{"formula": "monoclinic LiMgAg₃", "sg": "P2₁/m", "case": "magnesium–lithium anti-site defect pair, charge: 0", "xc": "ML-DFT (r2SCAN)", "energy cost of swapping two nearby atoms [eV]": 0.0}
{"formula": "tetragonal Ru₃Al₂Te", "sg": "P4/nmm", "case": "aluminum–ruthenium anti-site defect pair, charge: 0", "xc": "ML-DFT (r2SCAN)", "energy cost of swapping two nearby atoms [eV]": 2.2}
{"formula": "Ac2MnN4", "sg": "P21/m", "case": "Ac and Mn on each other's sites, charge: 0", "xc": "ML-DFT (r2SCAN)", "energy cost of swapping two nearby atoms [eV]": 5.6}
{"formula": "Mg3Se4", "sg": "R-3", "case": "Mg and Se on each other's sites, charge: 0", "xc": "ML-DFT (r2SCAN)", "energy cost of swapping two nearby atoms [eV]": 4.0}
{"formula": "GaV7", "sg": "P-43m", "case": "Ga and V on each other's sites, charge: 0", "xc": "ML-DFT (r2SCAN)", "energy cost of swapping two nearby atoms [eV]": 0.0}
{"formula": "cubic Ti₃Ir", "sg": "Pm3̄n", "case": "iridium–titanium anti-site defect pair, charge: 0", "xc": "ML-DFT (r2SCAN)", "energy cost of swapping two nearby atoms [eV]": 1.2}
{"formula": "Mn4CuAl5", "sg": "P4/mmm", "case": "Cu and Al on each other's sites, charge: 0", "xc": "ML-DFT (r2SCAN)", "energy cost of swapping two nearby atoms [eV]": 0.4}
{"formula": "tetragonal PtTiO₄", "sg": "I4₁/a", "case": "platinum–titanium anti-site defect pair, charge: 0", "xc": "ML-DFT (r2SCAN)", "energy cost of swapping two nearby atoms [eV]": 0.6}
{"formula": "monoclinic Cu₂TiS₃", "sg": "C2/m", "case": "copper–titanium anti-site defect pair, charge: 0", "xc": "ML-DFT (r2SCAN)", "energy cost of swapping two nearby atoms [eV]": 1.6}
{"formula": "BaPt4Ge12", "sg": "Im-3", "case": "Ge and Pt on each other's sites, charge: 0", "xc": "ML-DFT (r2SCAN)", "energy cost of swapping two nearby atoms [eV]": 1.4}
{"formula": "orthorhombic SbP₂N₃", "sg": "Cmcm", "case": "phosphorus–nitrogen anti-site defect pair, charge: 0", "xc": "ML-r2SCAN+rVV10", "energy cost of swapping two nearby atoms [eV]": 4.6}
{"formula": "tetragonal LaGa₃FeGe₅", "sg": "I4mm", "case": "iron–germanium anti-site defect pair, charge: 0", "xc": "ML-DFT (r2SCAN)", "energy cost of swapping two nearby atoms [eV]": 1.5}
{"formula": "orthorhombic Sc₇AsS₅", "sg": "Amm2", "case": "arsenic–sulfur anti-site defect pair, charge: 0", "xc": "ML-DFT (r2SCAN)", "energy cost of swapping two nearby atoms [eV]": 0.1}
{"formula": "monoclinic ZnCu₂Si₆GeSe₇", "sg": "P2₁", "case": "copper–zinc anti-site defect pair, charge: 0", "xc": "ML-DFT (r2SCAN)", "energy cost of swapping two nearby atoms [eV]": 0.0}
{"formula": "tetragonal Mn₃Ni₈P", "sg": "P4/mmm", "case": "nickel–phosphorus anti-site defect pair, charge: 0", "xc": "ML-DFT (r2SCAN)", "energy cost of swapping two nearby atoms [eV]": 0.9}
{"formula": "cubic AgIn", "sg": "Pm3̄m", "case": "indium–silver anti-site defect pair, charge: 0", "xc": "ML-DFT (r2SCAN)", "energy cost of swapping two nearby atoms [eV]": 0.5}